# Learned estimates of DFT results for materials that may not exist (not first-principles results)

Within ML-r2SCAN, orthorhombic AlGaAg2 [Pmm2, #25] is found to have a plasma frequency of 7.28 eV.